{"compound": "HgSrMnS₃", "space_group": "Pnma", "method": "ML-HSE06", "estimated band gap Eg [eV]": 2.19}